Estimated by a model fitted to DFT

{"formula": "4H-SiC", "case": "complex of a Ga_Si substitution and Ge at a C site", "xc": "estimated HSE06", "binding energy evaluated at the valence band's top [eV]": 0.86}